Estimated by a model fitted to DFT

When hexagonal CdSe(11-20) on top of cubic Xe(110) is calculated with estimated r2SCAN+rVV10, the work of interfacial separation is 0.16 J/m^2.
When CsCl-type PrCd(111) on top of kagome CoSn(20-21) is calculated with estimated r2SCAN+rVV10, the work of interfacial separation is 2.43 J/m^2.